Source of all values: a machine-learned model estimating the named method's output, not calculations or measurements. Some random noise has been added.

The relaxed interfacial work of separation that ML-estimated r2SCAN+rVV10 assigns to the Bi(0001)/Mo-ended cubic perovskite-type SrMoO3(001) interface after the addition of a sheet density of 1.4e15 O atoms per cm² (remark: this method has passed no lab check, and failed one on pairs that react) is about 1.02 J/m².
The ML-estimated r2SCAN relaxed interfacial work of separation for Co(0001)/VB(111) (CrB structure) with 0.43 ML of Cl between film and substrate (remark: not checked against measurements) is 0.4 J/m².
In ML-estimated r2SCAN+rVV10, the relaxed work of separation (cost per unit area of detaching the film, with the impurity on the more favourable face) associated with the Ag(111)-on-spinel-type MgAl2O4(001) interface carrying 7.7 atoms of H per square nanometre (remark: this method failed a lab check: a work of adhesion's change between two substrates) is 0.4 J/m2.
Checked the ML-estimated r2SCAN relaxed adhesion energy (work per area to split the interface, minimized over which surface keeps the impurity) for a film of Pb(111) on V-ended V2AlC(0001) (211 MAX structure) with an amount of F equivalent to 1.11 ML at the interface (remark: not checked against measurements) and got 0.25 J/m².
Estimated relaxed separation energy per unit area for Cu(111) deposited over S impurities at 5.3e14 cm⁻² on B-ended aluminium diboride-type NbB2(0001) (remark: this method has passed no lab check, and failed one on pairs that react) (ML-estimated r2SCAN+rVV10): 0.65 J/m².
Using ML-estimated r2SCAN, we find that the interfacial work of separation (both surfaces relaxed, impurity retained by the one that binds it more strongly) for tetragonal zirconia-type ZrO2(001) covered first with O at a coverage of 1.06 ML and then with Sn(100) (remark: not checked against measurements) is about 0.53 J/m2.
Within the ML-estimated r2SCAN+rVV10 approximation, the separation energy per unit area (after relaxation, impurity kept on the side that minimizes the energy) for Ru(0001) on BaO-ended cubic perovskite-type BaZrO3(001) with an amount of Cl equivalent to 0.47 ML between them (remark: this method failed a lab check: a work of adhesion's change between two substrates) takes the value 0.6 J/m2.
When the Fe(110)/Ni2B(101) (CuAl2 structure) junction incorporating F at 4.7 atoms per nm² (remark: not checked against measurements) is treated with ML-estimated r2SCAN, the interfacial work of separation (both surfaces relaxed, impurity retained by the one that binds it more strongly) is about 2.4 J/m2.
